Estimates, from a fitted model

# ML-estimated volume per atom V₀ [Å³]; ML-estimated bulk modulus [GPa]; ML-estimated maximum zone-centre phonon frequency [cm⁻¹]
CaMnGeO$_{4}$, 13.1 110 800
NaLaBaTeO$_{6}$, 14.6 100 740
Cl$_{2}$I$_{2}$Nb, 31 19 350
Nd$_{2}$Cu$_{15}$Pb$_{2}$ (R-3m, no. 166), 15.1 100 240
cesium ozonide, 21 16 1200
Te$_{5.25}$Se$_{0.75}$C$_{19}$SO$_{19}$, 16.8 13 2100
SiSe3NO2F3, 18.4 17 1400
AgAsN3.98B0.02S6O2F6, 17.5 14 1400
K$_{2}$LiSb$_{3}$C$_{6}$N$_{6}$ (P-31m, no. 162), 20 15 2100
La$_{2}$Cd$_{2}$S$_{5}$ (Cmc2$_{1}$, no. 36), 24 61 330
Au$_{2}$V$_{2}$SeO$_{10}$ (C2/c, no. 15), 14.1 40 1000
BSi$_{2}$As$_{2}$, 18.1 67 780
Na$_{3}$WClTe$_{4}$, 32 15 310
Sr$_{7}$Ge$_{39}$, 22 58 230
As3Pb2Mo2IO15, 15.1 50 1000
Ga$_{7}$GeIrO$_{8}$, 12.6 160 740
Rb$_{5}$CuSb$_{2}$, 40 16 210
LiTm(SeO$_{4}$)$_{2}$, 12.3 80 940
Sr$_{2}$H$_{4}$C$_{4}$S$_{3}$N$_{6}$O$_{4}$, 13.2 24 3100
CuH7C4FO2Br, 10.8 14 3400
Fe$_{1.01}$Te$_{0.5}$Se$_{0.5}$, 20 34 270
Cd$_{0.9}$Pd$_{0.1}$, 20 65 150
PbGaBiO$_{4}$, 16.1 52 740
Ga$_{8}$S$_{24}$Sb$_{6}$Sn$_{3}$, 25 26 410
BC$_{2}$H$_{8}$Br$_{2}$O$_{2}$, 11.8 12 3400
MgSmZn$_{2}$, 21 62 230
Sc$_{6}$S, 23 66 330
TbCoB$_{4}$, 9.8 200 890
LiTbO$_{2}$, 13.1 110 610
Br$_{2}$HgLi$_{2}$N$_{2}$O$_{12}$, 13.5 26 1300
Na$_{2}$KGaF$_{6}$ (P2$_{1}$/c, no. 14), 13.8 42 590
VPt$_{4}$, 14.6 250 200